## Sc5Zn21Co3Cu15 [R3m]
ML-r2SCAN results
plasma frequency: 2.85 eV

## Sr3Sc12In2Sn3 [I4/mmm]
ML-r2SCAN results
plasma frequency: 1.40 eV

## Sc12TiNb5In3Ir6 [Immm]
ML-r2SCAN results
plasma frequency: 2.21 eV

## Ba5Mn2Cr6PtRh8 [I4/mmm]
ML-r2SCAN results
plasma frequency: 2.12 eV

## Tb3Ce3Tc2Ge14 [Pbcn]
ML-r2SCAN results
plasma energy in r2SCAN: 1.61 eV

## yttrium chromate(V) [Pbam]
ML-r2SCAN results
plasma frequency: 0.65 eV

## TiIrGe [Ima2]
ML-r2SCAN results
plasma frequency: 1.74 eV

## La15Zn6Cu6Ag4Au9 [Cmmm]
ML-r2SCAN results
plasma frequency: 2.69 eV